MgSbS2Br (space group #10) by ML-r2SCAN+rVV10 -> bulk modulus 32 GPa
Sm2S3 (space group Pnma) by ML-r2SCAN -> bulk modulus 81 GPa
RhAlLi2O4 (20-1) (space group #12), from the bulk band edges by ML-HSE06 -> ionization energy 4.9 eV
trigonal MgBr2(0001) on top of monoclinic ZnSiO3(100), lattice match 2 by ML-r2SCAN+rVV10 (remark: this method failed a lab check) -> work of separation 0.4 J/m²
Sn2Ag (space group #194) by ML-HSE06 -> predicted band gap 0.0 eV
Pt3Sn(111)–1L MoS2 interface by ML-r2SCAN+rVV10 -> unrelaxed work of separation 0.9 J/m²
CsCuHfSe3 (space group Cmcm) by ML-r2SCAN -> shear modulus 24 GPa
a-TaMoNi (atomic ratio Ta:Mo:Ni = 67:18:15) by ML-r2SCAN (remark: a learned potential made the glass; the modulus is about 15% above a fully relaxed glass's) -> Young's modulus 147 GPa
TiC(100)–1L PbI2 interface by ML-r2SCAN+rVV10 with HSE06 band edges (remark: this method failed a lab check) -> electron barrier 0.3 eV
TiN(110)–1L MoSe2 interface by ML-r2SCAN+rVV10 with HSE06 band edges (remark: this method failed a lab check) -> electron barrier 0.4 eV
CuInSnO4 (space group I-4), (100) surface by ML-r2SCAN+rVV10 -> ionization energy 5.3 eV
Rb3Lu(PO4)2 (space group P-3), neutral P vacancy, P-rich by ML-r2SCAN -> defect formation energy 12.9 eV
ordered Ba0.6Ca0.4Zn2Rh (space group #216) by ML-HSE06 -> predicted band gap 0.0 eV
interface of SrTiO3 with NaTaO3, pseudomorphic on KTaO3(001) by an ML model of a dielectric-dependent hybrid + spin-orbit coupling (remark: this method failed a lab check) -> electron barrier from the first layer into the second 0.3 eV
cubic CdS(110)/monoclinic InNbO4(110) junction, lattice match 2 by ML-r2SCAN+rVV10 with HSE06 band edges -> valence offset (film less substrate) 1.6 eV
Al3AuRu3Cs4H18 (space group #146) by ML-r2SCAN+rVV10 -> energy of formation -0.3 eV/atom